Estimated by a model fitted to DFT

At the estimated HSE06 level, Ag on Hf's site next to Al on Hf's site in HfO2 in Pca21 shows a complex binding energy for Ag<sub>Hf</sub><sup>-</sup> + Al<sub>Hf</sub><sup>0</sup> -> (Ag<sub>Hf</sub>–Al<sub>Hf</sub>)<sup>-</sup> (positive if bound) of 1.19 eV.